ML-r2SCAN predicts that Sc6MnCo5 (space group Immm) has an E_f of -0.21 eV atom⁻¹.
ML-r2SCAN+U gives Ag2TaF6 (space group C2/m) an E_f of -2.53 eV atom⁻¹.
ML-r2SCAN gives Er3P2I (space group P-6m2) an E_f of -1.61 eV atom⁻¹.
ML-r2SCAN gives O₇Sr₃Tc₂ (space group I4/mmm) an E_f of -2.56 eV atom⁻¹.